ML-HSE06 predicts that AgBiNiF6 (space group P-31c) has an electronic part of the relative permittivity (ε_el) of 2.59.
ML-r2SCAN and PBEsol+U predicts that Cr2ZnTe2S2 (space group Cc, No. 9) has an electronic part of the relative permittivity (ε_el) of 13.7.